* Li7Ni5O12 in C2, at 300 K: ML-r²SCAN+U lattice thermal conductivity κ<sub>l</sub> in the c direction 5.3 W/(m·K)
* BiLiP<sub>2</sub>S<sub>6</sub> in #2, at 300 K: ML-r²SCAN+rVV10 lattice thermal conductivity κ<sub>l</sub> in the c direction 0.99 W/(m·K)
* MnNi8B2As2O18 in Cmme, at 300 K: ML-r²SCAN+U+rVV10 lattice thermal conductivity κ<sub>l</sub> in the c direction 13.0 W/(m·K)
* YIn3Te3AsP7 in P-1, at 300 K: ML-r²SCAN+rVV10 lattice thermal conductivity κ<sub>l</sub> in the c direction 1.39 W/(m·K)